Values estimated by a neural network for real and hypothetical materials:

[ML-HSE06 hybrid DFT] Ca2InVO6 [P21/c], (110) surface, from the bulk band edges: ionization energy = 7.17 eV
[ML-r2SCAN meta-GGA] Cd3 F4 O5 Ti2 [I4/mmm, #139], (100) facet, from the bulk band edges: ionization energy = 6.59 eV